In₃Sb₂P (I4̄2d) by ML-r2SCAN meta-GGA → maximum thickness-shear-mode (TSM) coupling coefficient k² 0.1 %
Nb₉CuP₁₂Ir₂S₄₈O₈ (R3) by ML-r2SCAN meta-GGA → maximum thickness-shear-mode (TSM) coupling coefficient k² 0.9 %
La₂MgO₂Se₂ (P4̄m2) by ML-r2SCAN meta-GGA → maximum thickness-shear-mode (TSM) coupling coefficient k² 1.2 %
Zn₃Te₂S (Cc) by ML-r2SCAN+rVV10 and r2SCAN → maximum thickness-shear-mode (TSM) coupling coefficient k² 0.0 %
Mg4HgTe5 (I-4) by ML-r2SCAN+rVV10 and HSE06 → maximum thickness-shear-mode (TSM) coupling coefficient k² 1.3 %
TeS₂ (P4₁2₁2) by ML-r2SCAN meta-GGA → maximum thickness-shear-mode (TSM) coupling coefficient k² 0.2 %
ordered Zr₀.₅Ti₀.₅S₃ (Pm) by ML-r2SCAN+rVV10 and r2SCAN → maximum thickness-shear-mode (TSM) coupling coefficient k² 0.2 %
SrCa₇Mg₂₁Ni₃O₃₂ (P1) by ML-r2SCAN meta-GGA → maximum thickness-shear-mode (TSM) coupling coefficient k² 0.4 %
MnZrSnO₆ (P4₂nm) by ML-r2SCAN+U and HSE06 → maximum thickness-shear-mode (TSM) coupling coefficient k² 0.1 %
Tl₃NbTe₂Se₂ (Cmm2) by ML-r2SCAN+rVV10 and r2SCAN → maximum thickness-shear-mode (TSM) coupling coefficient k² 7.5 %
ordered ZnGe₀.₅Si₀.₅P₂ (I4̄) by ML-r2SCAN meta-GGA → maximum thickness-shear-mode (TSM) coupling coefficient k² 0.0 %
LaBi₂ScO₆ (P2₁) by ML-r2SCAN meta-GGA → maximum thickness-shear-mode (TSM) coupling coefficient k² 41.5 %
SrTi₂CoO₆ (Amm2) by ML-r2SCAN meta-GGA → maximum thickness-shear-mode (TSM) coupling coefficient k² 8.3 %
SrY2TiO6 (R3) by ML-r2SCAN meta-GGA → maximum thickness-shear-mode (TSM) coupling coefficient k² 2.8 %
MgNb5O12 (P1) by ML-r2SCAN+U and HSE06 → maximum thickness-shear-mode (TSM) coupling coefficient k² 1.5 %
BaHgGeSe₄ (Ama2) by ML-r2SCAN+rVV10 and r2SCAN → maximum thickness-shear-mode (TSM) coupling coefficient k² 1.1 %
La₄Si₄O₁₃ (Pc) by ML-r2SCAN meta-GGA → maximum thickness-shear-mode (TSM) coupling coefficient k² 1.2 %
Ba₅OS₄ (I4) by ML-r2SCAN+rVV10 and r2SCAN → maximum thickness-shear-mode (TSM) coupling coefficient k² 0.8 %
Ta₂Co₂AlSb (I4̄2d) by ML-r2SCAN meta-GGA → maximum thickness-shear-mode (TSM) coupling coefficient k² 2.0 %
LiTa₃O₈ (Cm) by ML-r2SCAN meta-GGA → maximum thickness-shear-mode (TSM) coupling coefficient k² 9.6 %
BiCe3Te6 (Cm) by ML-r2SCAN+rVV10 and r2SCAN → maximum thickness-shear-mode (TSM) coupling coefficient k² 0.6 %
Na₂Th₂Ga₂Te₃Pb₂Au₂ (F4̄3m) by ML-r2SCAN meta-GGA → maximum thickness-shear-mode (TSM) coupling coefficient k² 1.3 %
CaTi2PtO6 (Amm2) by ML-r2SCAN meta-GGA → maximum thickness-shear-mode (TSM) coupling coefficient k² 10.7 %
Gd2Te3 (R3m) by ML-r2SCAN+rVV10 and r2SCAN → maximum thickness-shear-mode (TSM) coupling coefficient k² 1.2 %